A fitted model's guesses for real and hypothetical materials (not calculations).

Calculations on SrCaSiO4 [P21/m] with ML-HSEsol (remark: without LO-TO splitting) yield an ω_max(Γ) of 983 cm⁻¹.
With ML-r2SCAN+rVV10, we obtain for FeMgSiAs6 [P2/m] (remark: without LO-TO splitting) an ω_max(Γ) of 389 cm⁻¹.
With ML-r2SCAN, we obtain for Pt3Be3ScLa9 [R-3m] (remark: without LO-TO splitting) an ω_max(Γ) of 293 cm⁻¹.
Calculations on Ca3OsO6 [Cmcm] with ML-r2SCAN (remark: without LO-TO splitting) yield an ω_max(Γ) of 780 cm⁻¹.
Calculations on Al5SbTe2 [I-42m] with ML-r2SCAN+rVV10 (remark: without LO-TO splitting) yield an ω_max(Γ) of 397 cm⁻¹.
With ML-r2SCANh, we obtain for Cd4KP3 [R-3m] (remark: without LO-TO splitting) an ω_max(Γ) of 284 cm⁻¹.
Calculations on In2ZnO4 [Imma] with ML-r2SCAN (remark: without LO-TO splitting) yield an ω_max(Γ) of 631 cm⁻¹.
Calculations on CrSiTeO8 [P-1] with ML-r2SCAN+U (remark: without LO-TO splitting) yield an ω_max(Γ) of 1059 cm⁻¹.
Calculations on Sr2CaMgTe4 [P2/m] with ML-r2SCAN+rVV10 (remark: without LO-TO splitting) yield an ω_max(Γ) of 206 cm⁻¹.
With ML-r2SCAN+U, we obtain for URh2O6 [P-31m] (remark: without LO-TO splitting) an ω_max(Γ) of 693 cm⁻¹.
With ML-r2SCAN, we obtain for ZrO4C [P-1] (remark: without LO-TO splitting) an ω_max(Γ) of 1604 cm⁻¹.
With ML-r2SCAN+U, we obtain for Cr(HF2)3 [R-3] (remark: without LO-TO splitting) an ω_max(Γ) of 2971 cm⁻¹.
With ML-r2SCAN, we obtain for Y2In3 [Fdd2] (remark: without LO-TO splitting) an ω_max(Γ) of 169 cm⁻¹.
Calculations on HfAg2SiO5 [C2/c] with ML-r2SCAN (remark: without LO-TO splitting) yield an ω_max(Γ) of 964 cm⁻¹.
Calculations on Cs2SiF6 [Fm-3m] with ML-r2SCAN (remark: without LO-TO splitting) yield an ω_max(Γ) of 723 cm⁻¹.
Calculations on Co2Fr3F9 [C2/c] with ML-r2SCAN+U (remark: without LO-TO splitting) yield an ω_max(Γ) of 567 cm⁻¹.
Calculations on Ba3Hf2Cu3Mo2O13 [R3] with ML-r2SCAN (remark: without LO-TO splitting) yield an ω_max(Γ) of 748 cm⁻¹.
Calculations on Cu3NaF8 [P-1] with ML-r2SCAN (remark: without LO-TO splitting) yield an ω_max(Γ) of 559 cm⁻¹.
With ML-PBEsol+U, we obtain for Fe5ScO8 [F-43m] (remark: without LO-TO splitting) an ω_max(Γ) of 646 cm⁻¹.
With ML-r2SCAN+rVV10, we obtain for In3AlSb4 [I-42m] (remark: without LO-TO splitting) an ω_max(Γ) of 305 cm⁻¹.
Calculations on Cu3GeSi2O9 [P21/m] with ML-r2SCAN+U (remark: without LO-TO splitting) yield an ω_max(Γ) of 1103 cm⁻¹.
With ML-r2SCAN+rVV10, we obtain for Pd9La8Se12 [I-42d] (remark: without LO-TO splitting) an ω_max(Γ) of 220 cm⁻¹.
Calculations on PdSnO2 [I-42d] with ML-r2SCAN+rVV10 (remark: without LO-TO splitting) yield an ω_max(Γ) of 645 cm⁻¹.
With ML-r2SCAN+rVV10, we obtain for ZnLiI3 [P1] (remark: without LO-TO splitting) an ω_max(Γ) of 289 cm⁻¹.
Calculations on Cs3Ta2S11 [P21/c] with ML-r2SCAN+rVV10 (remark: without LO-TO splitting) yield an ω_max(Γ) of 529 cm⁻¹.
Calculations on ThCeCs8O8 [P2/c] with ML-r2SCAN+rVV10 (remark: without LO-TO splitting) yield an ω_max(Γ) of 562 cm⁻¹.
Calculations on La3ScGaSi4 [R-3m] with ML-r2SCAN (remark: without LO-TO splitting) yield an ω_max(Γ) of 356 cm⁻¹.
With ML-r2SCAN, we obtain for Ir2MgB2 [Fddd] (remark: without LO-TO splitting) an ω_max(Γ) of 811 cm⁻¹.
Calculations on Ga2ZnAs2S [Imm2] with ML-r2SCAN (remark: without LO-TO splitting) yield an ω_max(Γ) of 330 cm⁻¹.
With ML-r2SCAN+rVV10, we obtain for SnMg3Li2Te4S3 [P1] (remark: without LO-TO splitting) an ω_max(Γ) of 379 cm⁻¹.
With ML-r2SCAN+U, we obtain for CoSrO2Br [Cmcm] (remark: without LO-TO splitting) an ω_max(Γ) of 673 cm⁻¹.
Calculations on SnPtLa [F-43m] with ML-r2SCAN (remark: without LO-TO splitting) yield an ω_max(Γ) of 138 cm⁻¹.